## amorphous Si0.5La0.39Y0.11O1.295N0.304
ML-r²SCAN+rVV10 results
remark: a learned potential made the glass
formation energy: -3.1 eV atom⁻¹

## BaLa3Cu6Ge2B6 in I4/mmm, Cu and B on each other's sites, charge: 0
ML-r2SCAN results
antisite pair formation energy (nearby sites): 1.1 eV

## ruthenium(11-20)/single-layer zirconium trisulfide junction
ML-r²SCAN+rVV10 with HSE06 band edges results
remark: this method failed a lab check
n-type SBH: 0.1 eV

## VPd3/AlGaAs2(001)
ML-r2SCAN results
interfacial energy: 0.3 J m⁻²